ML-DFT-r2SCAN predicts that monoclinic Lu2NiSi in C2/m, No. 12 has an absorption cross section per unit volume of a small sphere in water from 400 to 700 nm of 20.7 μm²/μm³.

ML-DFT-r2SCAN predicts that tetragonal Au2GaMg in P4/mmm, No. 123 has an absorption cross section per unit volume of a small sphere in water from 400 to 700 nm of 9.0 μm²/μm³.

ML-DFT-r2SCAN gives TiV3Mo4 in P4/mmm an absorption cross section per unit volume of a small sphere in water from 400 to 700 nm of 10.4 μm²/μm³.

ML-DFT-r2SCAN predicts that tetragonal BaCo15Sc4 in P4/mmm, No. 123 has an absorption cross section per unit volume of a small sphere in water from 400 to 700 nm of 14.4 μm²/μm³.

ML-DFT-r2SCAN predicts that monoclinic BaIn2PtSr in C2/m, No. 12 has an absorption cross section per unit volume of a small sphere in water from 400 to 700 nm of 25.9 μm²/μm³.

ML-r²SCAN+rVV10 predicts that monoclinic PSe4Zr in C2/m, No. 12 has an absorption cross section per unit volume of a small sphere in water from 400 to 700 nm of 10.0 μm²/μm³.

ML-DFT-r2SCAN gives La2CuAuAl6 in P4mm an absorption cross section per unit volume of a small sphere in water from 400 to 700 nm of 13.5 μm²/μm³.

ML-DFT-r2SCAN gives tetragonal LaRu2Si2Sr in P4mm, No. 99 an absorption cross section per unit volume of a small sphere in water from 400 to 700 nm of 16.6 μm²/μm³.